Output of a DFT surrogate (not simulated directly):

When S on F's site in Al3Sn2F17 (Cm) is calculated with ML-r2SCAN with HSE06 band edges (remark: further charges may be stable), the (0/1-) CTL above the VBM is 5.42 eV.